Machine-learning estimates, not calculations

{"formula": "InGaAs2", "case": "interstitial Nb atoms in the +2 charge state, ordered zinc-blende", "xc": "ML-HSE06", "migration barrier [eV]": 1.34}
{"formula": "wurtzite ZnO", "case": "interstitial N and F substituting for O on neighbouring sites", "xc": "ML-estimated HSE06", "binding energy in the neutral charge state [eV]": 1.88}
{"formula": "ZnTe", "sg": "F-43m", "case": "vacancy-mediated Mn diffusion, zinc-blende, on Zn's site, paired with a vacancy of Zn, charge -2", "xc": "surrogate r2SCAN", "energy barrier for diffusion (excluding formation) [eV]": 1.31}
{"formula": "2H-WSe2", "sg": "P63/mmc", "case": "Si at a site normally held by W next to the Ca-on-W substitution", "xc": "ML-HSE06", "binding energy in the neutral charge state [eV]": 1.03}
{"formula": "Hf0.5Zr0.5O2 in hafnia's polar orthorhombic form, with Hf and Zr in alternate (001) planes", "case": "single W atom replacing Hf paired with substitutional Be on the Hf site at nearest-neighbour distance", "xc": "ML-predicted HSE06", "binding energy (positive if they attract) (Be_Hf(-2) + W_Hf(-4) → Be_Hf–W_Hf(-6)) [eV]": -0.67}
{"formula": "monoclinic HfO2", "case": "interstitial Ni paired with the Mg_Hf substitutional defect at nearest-neighbour distance", "xc": "surrogate HSE06", "binding energy (positive if they attract) (Mg_Hf(-2) + Ni_i(0) → Mg_Hf–Ni_i(-2)) [eV]": 0.77}
{"formula": "alpha-Al2O3", "sg": "R-3c, rhombohedral", "case": "Cr in an interstitial position paired with vanadium in an interstitial position", "xc": "ML-predicted HSE06", "binding energy (Cr_{i}^{+2} + vanadium_{i}^{+3} -> (Cr_{i}-vanadium_{i})^{+5}, positive means attraction) [eV]": -1.59}
{"formula": "tetragonal SrTiO3", "case": "B on the Sr sublattice paired with As at a site normally held by O at nearest-neighbour distance", "xc": "surrogate HSE06", "binding energy (positive if they attract) (between neutral defects) [eV]": 2.55}